Machine-learned estimates follow: all values approximate what the named method would give, and none is a calculation or measurement. Some random noise has been added.

We report the ML-estimated r2SCAN interfacial dopant segregation energy for Ir2Si (Co2Si type) on Si(110) with the Se-on-Si substitution at the interface (remark: an idealized interface) as -1.91 eV.
For Cu at an interstitial site located at the Si(001)/amorphous SnO2 boundary (remark: an idealized interface; a learned potential made the glass), the ML-estimated r2SCAN segregation energy is about -0.63 eV.
For the interface segregation energy (referenced to the dopant inside the semiconductor, negative if the best interface site attracts it) for the Cr (bcc)/Si(001) interface with N occupying one Si site (remark: an idealized interface), the ML-estimated r2SCAN value is about -2.00 eV.
The table lists the ML-estimated r2SCAN interfacial segregation energy for the Nb_i defect at the NiZn/Si(001) interface (remark: an idealized interface) as about -1.93 eV.
